Within ML-r2SCAN meta-GGA, the (100) face of lutetium oxide (Lu2O3) (space group Pbcn) is found to have an E_vac − E_VBM of 4.69 eV.

the rhombohedral AgScO2(01-12)/cubic cadmium selenide (100) heterojunction was studied in ML-r²SCAN+rVV10 with HSE06 band edges, where its VBM of AgScO2 relative to CdSe equals -0.85 eV.

Within ML-r²SCAN+rVV10 with HSE06 band edges, the cubic potassium chloride (100)/cubic indium phosphide (110) heterojunction is found to have a VBM of KCl relative to InP of -2.92 eV.

the rhombohedral Te4O9(0001)/trigonal SrZn2As2(10-11) heterojunction was studied in ML-r²SCAN+rVV10 with HSE06 band edges, where its VBM of Te4O9 relative to SrZn2As2 equals -3.48 eV.

Within ML-r2SCAN meta-GGA, the (130) face of cadmium metastannate (CdSnO3) (space group Cmcm) (from the bulk band edges) is found to have an E_vac − E_VBM of 5.91 eV.

Zr2RhAu3 (001) (space group P4mm) was studied in ML-RPBE, where its RPBE adsorption energy of N equals 0.23 eV.

Within ML-r2SCAN meta-GGA, BaPt2S3 (101) (space group P4_12_12) is found to have an E_vac − E_VBM of 4.09 eV.

Within ML-r²SCAN+rVV10 with HSE06 band edges, the trigonal CaCd2As2(0001)/β-TeO3(0001) heterojunction, fit 2 is found to have a VBM of CaCd2As2 relative to TeO3 of 2.75 eV.

La6AsP3S2 (space group C2/m) was studied in ML-r²SCAN+rVV10, where its formation enthalpy equals -2.10 eV/atom.

Within ML-r²SCAN with HSE06 band edges, B on Si's site in Ru2Si3 (space group Pbcn) (remark: further charges may be stable) is found to have a (0/-) thermodynamic transition level above the valence band edge of 0.00 eV.

PbMgCdO4 (space group P4_122) was studied in ML-r2SCAN meta-GGA, where its estimated band gap equals 1.17 eV.

Within ML-r2SCAN meta-GGA, the (111) face of iron telluride (FeTe) (space group P4/mmm) is found to have a work function φ of 4.59 eV.

palladium(111)/aluminum phosphate (10−12) was studied in ML-r²SCAN+rVV10 with HSE06 band edges, where its n-type Schottky barrier equals 3.44 eV.

Within ML-r²SCAN+rVV10, La7SiBi2N2 (space group I4/mmm) is found to have a modulus of rigidity (G) of 33.5 GPa.

Ba2Mg3Ge2 (space group P-62m) was studied in ML-r2SCAN meta-GGA, where its formation enthalpy equals -0.41 eV/atom.

Y2La2Te3Se2S2 (space group P2/m) was studied in ML-r2SCAN meta-GGA, where its modulus of rigidity (G) equals 19.8 GPa.

an amorphous SiO2/HfO2 stack with an oxide layer whose cations are 50% beryllium and 50% lanthanum at a combined areal density of 3.6×10¹⁴ cm⁻² was studied in ML-r2SCAN meta-GGA (remark: a learned potential made the glass; this method failed a lab check; the HfO2 is largely crystalline), where its ΔVth equals -0.354 V.

Within ML-r²SCAN+rVV10 with HSE06 band edges, Ga_Ge in Ge4Se3S (space group P-1) (remark: further charges may be stable) is found to have a (0/-) thermodynamic transition level above the valence band edge of 0.45 eV.

Ba4AgPt (space group P4/mmm) was studied in ML-r2SCAN meta-GGA, where its estimated band gap equals 0.00 eV.

rhombohedral lithium tantalate (11-20) with a cubic PdCu3(100) overlayer was studied in ML-r²SCAN+rVV10 with HSE06 band edges (remark: this method failed a lab check), where its n-type Schottky barrier equals 1.29 eV.

Within ML-r²SCAN+U, Rb2NaCrF6 (space group Fm-3m) is found to have a modulus of rigidity (G) of 29.4 GPa.

ThZn11 (118) (space group I4_1/amd) was studied in ML-r2SCAN meta-GGA, where its surface energy equals 1.23 J/m2.

Within ML-r²SCAN+rVV10, orthorhombic platinum silicide (011)/orthorhombic Ba2PdF6(100) (remark: this method failed a lab check) is found to have a work per unit area to separate the interface into two free surfaces of 1.35 J/m2.

Within ML-r²SCAN+U, RbFeCl3·2H2O (space group Pcca) (at 300 K) is found to have a κ_lat without phonon-isotope scattering of 0.88 W m-1 K-1.